1. aluminum phosphide (110) [F-43m] grown on neodymium aluminate (11-20) [R-3c]: ML-r2SCAN+rVV10 with HSE06 band edges (remark: 4f levels left out) valence band offset (AlP relative to NdAlO3) 3.16 eV
2. barium zirconate (110) [Pm-3m] grown on gallium(II) sulfide (0001) [P63/mmc]: ML-r2SCAN+rVV10 with HSE06 band edges valence band offset (BaZrO3 relative to GaS) -0.92 eV
3. silica(110) [I-42d] grown on titanium dioxide (100) [P42/mnm]: ML-r2SCAN+rVV10 with HSE06 band edges valence band offset (SiO2 relative to TiO2) -1.38 eV
4. scandium phosphate (100) [I41/amd] grown on zinc orthostannate (001) [Imma] [spinel (100)]: ML-r2SCAN+rVV10 with HSE06 band edges valence band offset (ScPO4 relative to Zn2SnO4) -1.57 eV